A fitted model's guesses (not simulated directly):

| crystal | space group | system | theory | remark | result |
|---|---|---|---|---|---|
| Ca5Ru19O12 | P-62m | - | ML-DFT (r2SCAN) | - | rigidity modulus 88 GPa |
| GaFe2Pd6Pt13 | I-43m | (110)-oriented surface | ML-RPBE | - | energy of hydrogen adsorption with the revised Perdew–Burke–Ernzerhof (RPBE) functional -0.4 eV |
| La2ONi9 | P4/mmm | - | ML-DFT (r2SCAN) | - | predicted energy band gap 0.0 eV |
| Mn15Al10Cu2Ag3O10 | P3m1 | - | ML-DFT (r2SCAN) | - | predicted energy band gap 0.0 eV |
| AlZnSbO | P4/nmm | neutral Zn vacancy (V_Zn), zinc-rich environment | ML-DFT (r2SCAN) | - | formation enthalpy 0.1 eV |
| largely disordered Ni3Zr on amorphous ZrO2 with 4.5 O/nm² between them | - | - | ML-DFT (r2SCAN) | a learned potential made the glass; this method failed a lab check | effective work function (EWF) 3.9 eV |
| Ca3RuTiNb3O12 | R-3m | (01-12)-oriented surface | ML-DFT (r2SCAN) | - | surface energy 1.2 J/m² |
| distrontium cuprate (Sr2CuO3) | Immm | (001)-oriented surface, from the bulk band edges | ML-hybrid DFT (HSE06) | - | VBM depth below vacuum 3.6 eV |
| ScBeHg4Bi3S11 | P-1 | - | ML-r²SCAN, quasi-harmonic to first order | - | average linear CTE at 300 K (r2SCAN) 12 10⁻⁶/K |
| AlAsP (68.75% P)/CdS interface grown on AlAs0.9375P0.0625(001) | - | - | ML-HSE06 with spin–orbit coupling | this method failed a lab check | electron barrier from the first layer into the second layer -0.6 eV |
| amorphous Al14.5Zr13.4Si5.4Y5O51.9N9.9 | - | - | ML-r²SCAN with HSE06's shift | a learned potential made the glass; this method failed a lab check | predicted E_g (Tauc) 4.3 eV |
| Ba3Y6ScMn2Zn12 | P4/mmm | - | ML-DFT (r2SCAN) | - | rigidity modulus 30 GPa |
| Ta3Ag on amorphous Al2O3 with 7 O/nm² between them | - | - | ML-DFT (r2SCAN) | a learned potential made the glass; this method failed a lab check | effective work function (EWF) 4.4 eV |
| calcium chloride (CaCl2) | P-3m1 | (0001)-oriented surface | ML-r²SCAN+rVV10 | - | VBM depth below vacuum 8.5 eV |
| C20H40N4P2 | P-1 | N vacancy (V_N) | ML-DD-RSH-CAM | further charges may be stable | (+1/0) CTL above the VBM 1.8 eV |
| aluminum (Al) | I41/amd | dilute La impurity | ML-DFT (r2SCAN) | - | solution energy relative to the elemental solute 0.0 eV |
| β-AlIn0.25Ga0.75O3/β-Al0.25In0.5Ga1.25O3 interface grown on β-Ga2O3(001) | - | - | an ML model of a dielectric-dependent hybrid with spin–orbit coupling | this method failed a lab check | hole barrier from the first layer into the second layer -0.3 eV |
| Y4Sb3 | I-43d | - | ML-r²SCAN+rVV10 | - | bulk elastic modulus 71 GPa |
| Cu(111) bonded to Ti-terminated Mn5Si3-type Ti5Si3(10−11) | - | - | ML-r²SCAN+rVV10 | this method failed a lab check | reversible work per unit area to separate the interface into two free surfaces 3.3 J/m² |
| ZrSe2(0001) covered by W2C(101) | - | - | ML-r²SCAN+rVV10 | this method failed a lab check | work per unit area to separate the interface into two free surfaces 1.7 J/m² |
| CsKTe | F-43m | - | ML-r²SCAN+rVV10 | - | bulk elastic modulus 14 GPa |
| amorphous Si34.3Ca1.8O51.1N12.8 | - | - | ML-r²SCAN+rVV10 | a learned potential made the glass | mass density 2.5 g/cm3 |
| NaF(100)/trigonal SiO2(01-11) interface | - | - | ML-r²SCAN+rVV10 with HSE06 band edges | - | hole barrier from the film into the substrate -0.1 eV |
| Sc3GaO4 | P-3m1 | - | ML-hybrid DFT (HSE06) | - | predicted energy band gap 0.0 eV |